Compound & Symmetry & Functional & ε(0) \\
\hline
PH31C15N3 & P4bm & ML-DFT-r2SCAN & 3.70 \\